Estimated by a model fitted to DFT

We ran ML-predicted HSE06 on a complex of S replacing a C atom and interstitial Mn in 4H-SiC (space group P63mc) and found that its binding energy at E_F = mid-gap is -0.56 eV. We ran surrogate HSE06 on F substituting for N in the first coordination shell of one Sn atom in place of a host B atom in BN (space group F-43m) and found that its fixed-charge binding energy for F_N(0) + Sn_B(-1) → F_N–Sn_B(-1) is 4.47 eV. When a single S atom replacing O with P at a site normally held by Ga as its nearest neighbour in β-Ga2O3 is calculated with surrogate HSE06, the binding energy (positive if they attract) (P_Ga(+2) + S_O(+4) → P_Ga–S_O(+6)) is -1.83 eV. When a nearest-neighbor pair of tin at a zinc site and a carbon atom occupying an oxygen site in wurtzite ZnO is calculated with ML-estimated HSE06, the binding energy of the complex formed via C_O(-1) + Sn_Zn(+2) → C_O–Sn_Zn(+1) is 1.98 eV. When the 1NN complex of one K atom in an interstitial position with the C monovacancy in C (space group Fd-3m) is calculated with ML-predicted HSE06, the energy gain upon v_C(0) + K_i(+1) → v_C–K_i(+1) is 3.37 eV. We ran ML-estimated HSE06 on substitutional Ba on the Zr sublattice paired with a Ti_Zr substitution in monoclinic ZrO2 and found that its association energy for Ba_Zr(0) + Ti_Zr(0) → Ba_Zr–Ti_Zr(0) is 1.01 eV. When the La_In-Se_O complex in bixbyite In2O3 (space group Ia-3) is calculated with surrogate HSE06, the binding energy at E_F = mid-gap is 0.2 eV. We ran ML-HSE06 on a complex of Cd substituting for In and As substituting for P at nearest-neighbour separation in ZB InP and found that its binding energy with pair and constituents neutral is 0.2 eV. We ran surrogate HSE06 on the Li_i-Mn_i complex in zinc-blende SiGe (space group F-43m) (an ordered alloy) and found that its binding energy, neutral complex from neutral partners is 0.4 eV. We ran surrogate HSE06 on the nearest-neighbour configuration of Sn substituting for Ga and one Cu atom in an interstitial position in zinc-blende GaAs and found that its energy released by the reaction Sn_Ga(+1) + Cu_i(+1) → Sn_Ga–Cu_i(+2) is -0.27 eV. We ran ML-estimated HSE06 on Ga on Ti's site next to interstitial Be in rutile TiO2 and found that its energy gain upon Ga_Ti(0) + Be_i(+2) → Ga_Ti–Be_i(+2) is 0.24 eV. We ran ML-estimated HSE06 on a nearest-neighbor pair of a Co atom at an interstitial site and P on the Hf site in monoclinic HfO2 (space group P21/c) and found that its binding energy (attraction positive) for P_Hf(+1) + Co_i(+2) → P_Hf–Co_i(+3) is 0.38 eV. When the 1NN complex of substitutional Hf on the Si site with substitutional B on the Si site in α-quartz SiO2 is calculated with surrogate HSE06, the binding energy (positive if they attract) (B_Si(0) + Hf_Si(0) → B_Si–Hf_Si(0)) is 0.52 eV. We ran ML-estimated HSE06 on a vacant F site with the Ga-on-Ca substitution as its nearest neighbour in α-CaF2 and found that its charge-conserving binding energy for Ga_Ca(-2) + v_F(-1) → Ga_Ca–v_F(-3) is 1.23 eV. When the Mo_Al-Sb_Al complex in alpha-Al2O3 (space group R-3c) is calculated with ML-predicted HSE06, the binding energy (positive if they attract) (Mo_Al(0) + Sb_Al(0) → Mo_Al–Sb_Al(0)) is 0.59 eV. When a complex of K in place of one Mg atom and a Mg vacancy in rock-salt MgO is calculated with surrogate HSE06, the energy released by the reaction K_Mg(0) + v_Mg(0) → K_Mg–v_Mg(0) is 2.33 eV.